# Estimates from a network trained on simulations for real and hypothetical materials (not simulated directly)

When KLiFe2H8 [R-3m, No. 166] is calculated with ML-r2SCAN shifted to the HSE06 gap, the predicted optical absorption onset relative to Eg is 0.196 eV.
We ran ML-r2SCAN+rVV10 shifted to the HSE06 gap on C12H8N2O9P2VZn2 [P-1, No. 2] and found that its predicted optical absorption onset relative to Eg is 0.261 eV.
When Mg2HgCdS4 [I-42m, No. 121] is calculated with ML-r2SCAN+rVV10 shifted to the HSE06 gap, the predicted optical absorption onset relative to Eg is 0.033 eV.
We ran ML-r2SCAN shifted to the HSE06 gap on BeCaV2O7 [Pnma, No. 62] and found that its predicted optical absorption onset relative to Eg is 0.084 eV.
When K14Mg2O9 [P-1] is calculated with ML-r2SCAN shifted to the HSE06 gap, the predicted optical absorption onset relative to Eg is 0.245 eV.
We ran ML-r2SCAN shifted to the HSE06 gap on K2Sn2O3 [R-3m, No. 166] and found that its predicted optical absorption onset relative to Eg is 0.050 eV.
We ran ML-r2SCAN shifted to the HSE06 gap on Tl2SnF4 [Cmcm, No. 63] and found that its predicted optical absorption onset relative to Eg is 0.235 eV.
We ran ML-r2SCAN+rVV10 shifted to the HSE06 gap on Fr3Gd3CdHg2S9 [Cmcm, No. 63] and found that its predicted optical absorption onset relative to Eg is 0.194 eV.
We ran ML-r2SCAN+rVV10 shifted to the HSE06 gap on RbSb2 [C2/m, No. 12] and found that its predicted optical absorption onset relative to Eg is 0.428 eV.
We ran ML-r2SCAN+rVV10 shifted to the HSE06 gap on TeS2 [C2221] and found that its predicted optical absorption onset relative to Eg is 0.235 eV.
We ran ML-r2SCAN+U shifted to the HSE06 gap on VCrAuF11 [P1, No. 1] and found that its predicted optical absorption onset relative to Eg is 0.045 eV.
We ran ML-r2SCAN+U shifted to the HSE06 gap on Po3O8 [P2/c, No. 13] and found that its predicted optical absorption onset relative to Eg is 0.248 eV.
We ran ML-r2SCAN+rVV10 shifted to the HSE06 gap on Mg3Te2S [Cc, No. 9] and found that its predicted optical absorption onset relative to Eg is 0.103 eV.
When CsFeP3O9 [C2221, No. 20] is calculated with ML-r2SCAN+U shifted to the HSE06 gap, the predicted optical absorption onset relative to Eg is 1.572 eV.
We ran ML-r2SCAN+rVV10 shifted to the HSE06 gap on Rb6Cd3SbAs2F3 [P21/m, No. 11] and found that its predicted optical absorption onset relative to Eg is 0.219 eV.
When FrMnBr3 [P63/mmc, No. 194] is calculated with ML-r2SCAN+U+rVV10 shifted to the HSE06 gap, the predicted optical absorption onset relative to Eg is 0.234 eV.